orthorhombic Ni₅Zn (space group Cmce) was studied in ML-r²SCAN, where its sunlight absorbed by an opaque piece equals 29.4 %.
Within ML-r2SCAN+rVV10 and PBEsol+U, monoclinic ErScTeSeS (space group C2/c) is found to have a refractive index of 3.03.
Within ML-r²SCAN, tetragonal ordered Ba₀.₅Sr₃.₅MgAu₅ (space group P4/mmm) is found to have a resistivity times mean free path along worst axis of 17.2 ×10⁻¹⁶ Ω m².
rhombohedral Sc₂MgAu₄In (space group R3̄m) was studied in ML-r²SCAN, where its interband ε2 (1.5 eV) equals 15.4.